These calculated values have been blurred a little, so none is exact.

Q: What is the approximate HSE06+SOC CBO (Zn$_{0.3125}$Mg$_{0.6875}$Se relative to Hg$_{0.0625}$Cd$_{0.9375}$S) for the interface of Hg$_x$Cd$_{1-x}$S (x = 0.0625) with Zn$_x$Mg$_{1-x}$Se (x = 0.3125), strained to InP (001)? A: about 0.7 eV.
If you need the E$_{CBM}$ - E(+1/−1) for the Ta–O complex (Ta$_{\mathrm{Hf}}$–O$_{\mathrm{i}}$) in monoclinic ordered Hf$_{0.5}$Zr$_{0.5}$O$_2$ (No. 7, an ordered alloy), approximate HSE06 gives 3.2 eV.
Within approximate HSE06, the binding energy (positive if bound) for Fermi level in the middle of the gap for the N–vacancy complex (NSe–VZn) in zinc(II) selenide (remark: N_Se–v_Zn can rearrange into a lower defect) comes to -0.11 eV.
Modelling O in place of N at the interface of In0.25Ga0.75N on GaN(0001) (2.85×10¹⁴ per cm²) with approximate r²SCAN, one finds that the energy at the N site in bulk In$_{0.25}$Ga$_{0.75}$N relative to the main interface site is about 0.0 eV.
For the N–vacancy complex (NO–VLa) in rhombohedral perovskite lanthanum aluminum oxide, the binding energy (positive if bound) for N$_{\mathrm{O}}^{+3}$ + V$_{\mathrm{La}}^{-1}$ ⇌ (N$_{\mathrm{O}}$-V$_{\mathrm{La}}$)$^{+2}$ at the approximate HSE06 level of theory is about 4.34 eV.
Approximate HSE06+SOC puts the CBO (AlP$_{0.875}$Sb$_{0.125}$ relative to Ge) for the interface of Ge with AlP$_{1-x}$Sb$_x$ (x = 0.125), strained to GaAs (110) (remark: this method failed a lab check: barrier for electrons) at about -0.33 eV.
The approximate r²SCAN with HSE06 band edges functional places the barrier height Φ$_{Bp}$ for the C$_{49}$-TiSi$_2$–Si(111) interface, with interfacial Mo (remark: this method failed its lab check) at 0.6 eV.
